{"formula": "Ru(0001)–ζ-Fe2N-structured Mo2C(101) interface", "xc": "ML-r²SCAN+rVV10", "remark": "this method failed a lab check", "ideal work of separation (W_sep) [J/m^2]": 4.55}
{"formula": "Mg(0001)–Ga2O3(11−20) (corundum type) interface", "xc": "ML-r²SCAN+rVV10", "remark": "this method failed a lab check", "ideal work of separation (W_sep) [J/m^2]": 1.85}
{"formula": "Hf(0001)–Si-terminated 312 MAX-structured Ti3SiC2(0001) interface", "xc": "ML-r²SCAN+rVV10", "remark": "this method failed a lab check", "ideal work of separation (W_sep) [J/m^2]": 4.55}
{"formula": "V(110) on TiC(110) (rock salt structure)", "xc": "ML-r²SCAN+rVV10", "remark": "this method failed a lab check", "ideal work of separation (W_sep) [J/m^2]": 5.85}